Values estimated by a neural network for real and hypothetical materials (not calculations):

* bismuth nickel zirconium oxide (Bi2NiZrO6) in P21/c: ML-r2SCAN+rVV10 estimated energy band gap 2.59 eV